Calculated results with some random noise added

compound  system  theory  remark  E(-1/-3) − E_VBM [eV]
m-HfO2  Ca on Hf's site next to Y on Hf's site  approximate HSE06  the host may rearrange around Ca_Hf–Y_Hf(-1)  1